Calculated results with some random noise added

## HfZrO4 [Pc], La at a site normally held by Hf and a single La atom replacing Hf on neighbouring sites, an ordered alloy
approximate HSE06 results
remark: the host may rearrange around La_Hf–La_Hf(0); La_Hf–La_Hf(-2) can rearrange into a lower defect; La_Hf–La_Hf can rearrange into a lower defect
ε(0/-2) − E_V: 1.46 eV

## alpha-Al2O3 [R-3c], Zn_Al-H_i pair
approximate HSE06 results
+1/0 level relative to the VBM: 0.57 eV